A fitted model's guesses for possibly hypothetical materials:

crystal; space group; theory; remark; highest zone-center phonon frequency [cm-1]
Sr2WN3; No. 2; ML-DFT-r2SCAN; without LO-TO splitting; 910
CaPdAsTa6; P312; ML-DFT-r2SCAN; without LO-TO splitting; 252
Cs2RbZnNi2F9; No. 4; ML-r2SCAN+U; without LO-TO splitting; 495
In2Ge3BiSe3S6; No. 25; ML-r2SCAN+rVV10; without LO-TO splitting; 343
In3GaAl4As8; No. 81; ML-DFT-r2SCAN; without LO-TO splitting; 359
LuTiO3Cl; C2/m; ML-DFT-HSE06; without LO-TO splitting; 784
NaAl(AsO4)F; C2/c; ML-DFT-r2SCAN; without LO-TO splitting; 929
Ca2InAlSe5; No. 36; ML-DFT-r2SCAN; without LO-TO splitting; 427
BaMgTeO; No. 5; ML-r2SCAN+rVV10; without LO-TO splitting; 543
LaCo2SbN; No. 63; ML-DFT-r2SCAN; without LO-TO splitting; 592
Cs2Rb3IO6; No. 12; ML-DFT-r2SCAN; without LO-TO splitting; 619
Cu3TiO4; No. 58; ML-r2SCAN+U; without LO-TO splitting; 734